Estimated by a model fitted to DFT

When Ni2In3(10-10)/Mo(110) is calculated with ML-estimated r²SCAN+rVV10, the work of separation is 3.42 J/m².
When hexagonal Co(0001)/Ca(110) is calculated with ML-estimated r²SCAN+rVV10, the work of separation is 2.47 J/m².
We ran ML-estimated r²SCAN+rVV10 on the Li(110)/NaTaO3(001) (orthorhombic perovskite type) interface (remark: this method failed a lab check: a work of adhesion's change between two substrates) and found that its work of separation is 1.39 J/m².
We ran ML-estimated r²SCAN+rVV10 on CoGa(110)/PbClF(001) (remark: this method failed a lab check: work of separation) and found that its work of separation is 0.4 J/m².
When Cu2CdSiTe4(001)/PbS(100) is calculated with ML-estimated r²SCAN+rVV10, the work of separation is 0.54 J/m².
We ran ML-estimated r²SCAN+rVV10 on the Cu3Au(111)/NiGe(011) (MnP type) interface (remark: this method has passed no lab check, and failed one on pairs that react) and found that its work of separation is 2.31 J/m².
When the AgMg(110)/NaF(110) (rock salt type) interface is calculated with ML-estimated r²SCAN+rVV10 (remark: this method failed a lab check: a work of adhesion's change between two substrates), the work of separation is 0.75 J/m².
When Hf2Ge(211)/PdGa(110) is calculated with ML-estimated r²SCAN+rVV10, the work of separation is 2.89 J/m².
When VTc(110)/YRh2(110) is calculated with ML-estimated r²SCAN+rVV10, the work of separation is 4.66 J/m².
When the CoAl(110)/OsO2(110) (rutile type) interface is calculated with ML-estimated r²SCAN+rVV10 (remark: this method has passed no lab check, and failed one on pairs that react), the work of separation is 2.89 J/m².
We ran ML-estimated r²SCAN+rVV10 on CuAu(001)/Cu2CdGeTe4(001) (remark: this method failed a lab check: work of separation) and found that its work of separation is 1.78 J/m².
We ran ML-estimated r²SCAN+rVV10 on Ni2Ge(101)/Mo(111) and found that its work of separation is 4.1 J/m².
We ran ML-estimated r²SCAN+rVV10 on P63/mmc CuScO2(11-20) on F-43m GaAs(100) and found that its work of separation is 1.08 J/m².
When CoSn(10-10)/VIr3(100) is calculated with ML-estimated r²SCAN+rVV10, the work of separation is 4.86 J/m².
When Fm-3m NbC(100) on P4/nmm HfSiS(001) is calculated with ML-estimated r²SCAN+rVV10, the work of separation is 0.66 J/m².
We ran ML-estimated r²SCAN+rVV10 on P63/mmc PtSn(10-10) on I41/amd Sn(100) and found that its work of separation is 1.5 J/m².
We ran ML-estimated r²SCAN+rVV10 on RhSi(111)/PrB6(111) and found that its work of separation is 2.61 J/m².
When cubic ZrO2(110)/HoN(100) is calculated with ML-estimated r²SCAN+rVV10, the work of separation is 1.87 J/m².
When P63/mmc AlTi4N3(0001) on R-3m B6As(01-12) is calculated with ML-estimated r²SCAN+rVV10 (remark: this method failed a lab check: work of separation), the work of separation is 4.87 J/m².
When P41212 SiO2(101) on I-42d ZnGeP2(110) is calculated with ML-estimated r²SCAN+rVV10, the work of separation is 1.71 J/m².
We ran ML-estimated r²SCAN+rVV10 on Ta2AlC(0001)/hexagonal CdS(0001)B (remark: this method failed a lab check: work of separation) and found that its work of separation is 3.61 J/m².
We ran ML-estimated r²SCAN+rVV10 on the Ti(0001)/NiSi(210) (MnP type) interface (remark: this method has passed no lab check, and failed one on pairs that react) and found that its work of separation is 4.38 J/m².
We ran ML-estimated r²SCAN+rVV10 on P-3m1 CaMg2Bi2(0001) on Pnma Sr2Ge(010) and found that its work of separation is 1.14 J/m².
We ran ML-estimated r²SCAN+rVV10 on Mo(110)/Ga2AsP(100) [zincblende (110)] (remark: this method failed a lab check: work of separation) and found that its work of separation is 2.9 J/m².